Task: estimate the ML-DFT-HSE06 result for tetragonal Si4Te2Zn (#90).
Answer: predicted band gap 1.17 eV

Q: What does ML-DFT-HSE06 give for orthorhombic Ga4InPS9 (#43)?
A: The predicted band gap is 2.87 eV.